# Output of a DFT surrogate for materials that may not exist

NbGe2 (P6222), Ge migration by the vacancy mechanism, path: the easiest
functional: ML-r2SCAN on a learned potential's paths
migration barrier: 0.36 eV

Ca₅(PO₄)₃F (#176), Caᵢ diffusion, ion charge: 2, path: the easiest
functional: ML-r2SCAN on a learned potential's paths
migration barrier: 1.19 eV

Ca2TiO4 (Pnma), Ca migration by the vacancy mechanism, charge: 2, path: the easiest
functional: ML-HSE06 on a learned potential's paths
migration barrier: 1.03 eV

Cr₃PtC₂ (#187), migration of the C vacancy, path: the easiest
functional: ML-r2SCAN on a learned potential's paths
migration barrier: 2.28 eV

Sn₃Bi₂Se₆ (#166), Seᵢ diffusion, path: the easiest
functional: ML-r2SCAN+rVV10 on a learned potential's paths
migration barrier: 0.56 eV

Bi₃AsTe₂ (#164), migration of the Te vacancy, path: the easiest
functional: ML-r2SCAN on a learned potential's paths
migration barrier: 1.19 eV

Al₂(CN₂)₃ (#167), migration of the Al vacancy, ion charge: 3, path: the easiest
functional: ML-HSE06 on a learned potential's paths
migration barrier: 1.71 eV

Ba₂ZnN₂ (#72), Znᵢ diffusion, ion charge: 2, path: the easiest
functional: ML-HSE06 on a learned potential's paths
migration barrier: 0.62 eV

Ra₂HfO₄ (#55), migration of the Ra vacancy, ion charge: 2, path: the easiest
functional: ML-r2SCAN on a learned potential's paths
migration barrier: 0.61 eV

Li₂GeSe₃ (#9), Liᵢ diffusion, ion charge: 1, path: the easiest
functional: ML-HSE06 on a learned potential's paths
migration barrier: 0.25 eV

Ba₃Rh₂O₆ (#139), migration of the Ba vacancy, ion charge: 2, path: the easiest
functional: ML-HSE06 on a learned potential's paths
migration barrier: 1.53 eV

GeSi3C4 (I-42m), Ge migration by the vacancy mechanism, charge: 2, path: the easiest
functional: ML-r2SCAN on a learned potential's paths
migration barrier: 3.01 eV